Estimated by a model fitted to DFT

Formula & System & Method & Result \\
\hline
hafnon, HfSiO4 & nearest-neighbour configuration of Ag at a site normally held by Hf and a single Cd atom replacing Si & estimated HSE06 & binding energy (positive if they attract) (Ag_Hf(-1) + Cd_Si(0) → Ag_Hf–Cd_Si(-1)) 0.95 eV \\
zinc-blende GaAs & Ge on Ga's site next to Sr on Ga's site & ML-estimated HSE06 & stabilization energy of the pair in Ge_Ga(+1) + Sr_Ga(-1) → Ge_Ga–Sr_Ga(0) 0.36 eV \\